Surrogate-model predictions for real and hypothetical materials (not simulated directly)

Ti<sub>3</sub>AsTe<sub>3</sub> [P6<sub>3</sub>/m] by ML-r²SCAN+rVV10 => Drude plasma frequency 1.6 eV
TlClO<sub>3</sub> [R3m] by ML-DFT (r2SCAN) (remark: without LO-TO splitting) => highest Γ-point phonon frequency 944 cm-1
KAl<sub>2</sub>Ni<sub>4</sub> [C2/m] by ML-r²SCAN+U+rVV10 => shear modulus G 27 GPa
RaSe(100) [Fm-3m], from the bulk band edges by ML-hybrid DFT (HSE06) => IP 4.8 eV